According to ML-r2SCAN, GaMg₃P₃ in #62 has a shear modulus of 35.0 GPa.
According to ML-r2SCAN, a (001) slab of SnGe₃O₈ in #71 has an E_vac − E_VBM of 7.92 eV.
According to ML-HSE06, Ba4Tc2AgPb4F26 in Pc has an estimated band gap of 3.44 eV.
At the ML-r2SCAN+rVV10 level, amorphous Fe₀.₅N₀.₂₈Zr₀.₁₂H₀.₁ (density 2.270 g/cm³) (remark: a learned potential made the glass) shows a Young's modulus of 163 GPa.
At the ML-r2SCAN level, GaPd₂As₂P in #13 shows a bulk modulus K of 110 GPa.
According to ML-HSE06, Ra3Cu3Sc4O12 in Fmmm has an ε_inf of 4.43.
According to ML-r2SCAN, Pd₃In₁₀Zn₃₀Ti₉ in #47 has an unscreened plasma frequency of 2.49 eV.
According to ML-r2SCAN+rVV10, a (112̄0) slab of Bi₂PbS₄ in #166 has a surface energy per unit area of 0.56 J/m^2.
At the ML-r2SCAN+D3 level, amorphous S₀.₆₇Se₀.₂₁Sb₀.₁₂ (remark: a learned potential made the glass) shows a per-atom formation energy of 0.03 eV/atom.
According to ML-r2SCAN, amorphous Sn47In44Sb9 oxide (remark: a learned potential made the glass) has a zero-frequency dielectric constant of 15.4.
According to ML-r2SCAN, ZrFeIrAl in F-43m (at 300 K) has a kL (no isotope scattering) of 16.8 W/m-K.
According to ML-r2SCAN+U, BiPdO3 in C2/c has a hole effective mass mp* of 1.80 m_0.
According to ML-HSE06, on the structure from r2SCAN+U, VPO₄ in #63 has a high-frequency dielectric constant (HSE06) of 3.42.
According to ML-HSE06 + SOC, the In₀.₉₃₇₅Ga₀.₀₆₂₅As/Zn₀.₆₈₇₅Mg₀.₃₁₂₅S₀.₅Te₀.₅ interface, (001) orientation, at the in-plane lattice constant of InP (remark: this method failed a lab check) has a conduction band offset ΔEc (positive if lower in In₀.₉₃₇₅Ga₀.₀₆₂₅As) of 1.22 eV.
According to ML-HSE06, MgCaK₂F₆ in #62 has an estimated band gap of 9.26 eV.
According to ML-r2SCAN+rVV10, AgCdGe₃I₁₂Cl₃ in #82 has a shear modulus of 4.35 GPa.